Approximate values: calculated results with some random noise added.

System: a defect pair of a vacant oxygen site and a vacant oxygen site (Va_O–Va_O) in magnesium monoxide (MgO); functional: approximate PBE0; binding energy (positive if they attract) (v_O(+1) + v_O(+1) → v_O–v_O(+2)): about -0.44 eV.
The table lists the approximate DFT-HSE06 binding energy (positive if they attract) (S_N(+1) + v_N(-1) + 2 e⁻ → S_N–v_N(-2)) for a defect pair of a sulfur substitutional on nitrogen and a vacant nitrogen site (S_N–Va_N) in c-boron nitride (remark: S_N–v_N(-2) can rearrange into a lower defect; S_N–v_N(-2) has rearranged away from the named sites; S_N–v_N can rearrange into a lower defect; v_N can rearrange into a lower defect) as 3.87 eV.
In the case of Al on Ga's site next to Li on Zn's site in InGaZnO4 (P2/m, an ordered alloy), the binding energy (positive if they attract) (Al_Ga(0) + Li_Zn(+1) → Al_Ga–Li_Zn(+1)) from approximate PBE0 is about -0.31 eV.
Checked the approximate PBE0 binding energy (positive if they attract) (Sn_Hf(0) + N_i(+2) → Sn_Hf–N_i(+2)) for a defect pair of a tin substitutional on hafnium and a nitrogen interstitial (Sn_Hf–N_i) in m-hafnium(IV) oxide (remark: N_i can rearrange into a lower defect) and got about -0.14 eV.
For a defect pair of a substitutional sulfur impurity and a hydrogen interstitial (S_C–H_i) in cubic diamond (carbon), the binding energy (positive if they attract) (Fermi level at the valence band's top) expected from approximate DFT-HSE06 is -0.7 eV.
The approximate DFT-HSE06 functional places the binding energy (positive if they attract) (Fermi level at the conduction band's bottom) for a defect pair of a substitutional boron impurity and the carbon self-interstitial (B_C–C_i) in carbon (C) (Fd-3m, No. 227) at -0.41 eV.
According to approximate DFT-r2SCAN, the binding energy (positive if they attract) (Ga_Al(0) + v_N(+1) → Ga_Al–v_N(+1)) for a defect pair of a gallium substitutional on aluminum and a vacant nitrogen site (Ga_Al–Va_N) in aluminium nitride (AlN) equals about 0.42 eV.
What does approximate DFT-r2SCAN give for the binding energy (positive if they attract) (C_O(+4) + N_O(-1) → C_O–N_O(+3)) of a defect pair of a carbon substitutional on oxygen and a nitrogen substitutional on oxygen (C_O–N_O) in monoclinic hafnium(IV) oxide (P21/c, No. 14) (remark: a level of C_O–N_O may be missing)? 3.42 eV.
At the approximate PBE0 level, the binding energy (positive if they attract) (P_Ge(+1) + H_i(-1) → P_Ge–H_i(0)) for a defect pair of a phosphorus substitutional on germanium and a hydrogen interstitial (P_Ge–H_i) in α-quartz germanium(IV) oxide (remark: the host may rearrange around P_Ge–H_i(0); the host may rearrange around H_i(-1)) is 0.8 eV.
Estimated binding energy (positive if they attract) (Ge_Zr(0) + Mg_Zr(-2) → Ge_Zr–Mg_Zr(-2)) for a defect pair of a germanium substitutional on zirconium and a magnesium substitutional on zirconium (Ge_Zr–Mg_Zr) in monoclinic zirconium(IV) oxide (P21/c, No. 14) (approximate PBE0): 0.10 eV.
If you need the binding energy (positive if they attract) (Sn_Si(0) + F_i(+1) → Sn_Si–F_i(+1)) for a defect pair of a tin substitutional on silicon and a fluorine interstitial (Sn_Si–F_i) in quartz (silicon(IV) oxide) (P3221, No. 154) (remark: Sn_Si–F_i(+1) can rearrange into a lower defect; Sn_Si–F_i can rearrange into a lower defect; the host may rearrange around Sn_Si–F_i(+1); F_i(+1) can rearrange into a lower defect; F_i can rearrange into a lower defect), approximate DFT-HSE06 gives 0.6 eV.
For a defect pair of a hydrogen interstitial and the oxygen self-interstitial (H_i–O_i) in alpha-aluminum(III) oxide (R-3c, No. 167), the binding energy (positive if they attract) (H_i(+1) + O_i(+1) → H_i–O_i(+2)) at the approximate DFT-HSE06 level of theory is 0.19 eV.
Property: binding energy (positive if they attract) (Sn_Ga(+1) + O_i(0) → Sn_Ga–O_i(+1)); system: a defect pair of a tin substitutional on gallium and the oxygen self-interstitial (Sn_Ga–O_i) in β-gallium sesquioxide (C2/m, No. 12) (remark: Sn_Ga–O_i(+1) is lower with its parts further apart); approximate DFT-HSE06 value: about 0.21 eV.
Going by approximate DFT-r2SCAN, the binding energy (positive if they attract) (B_Al(0) + Hf_Al(-1) → B_Al–Hf_Al(-1)) for a defect pair of a boron substitutional on aluminum and a hafnium substitutional on aluminum (B_Al–Hf_Al) in aluminium nitride (AlN) should be 0.5 eV.
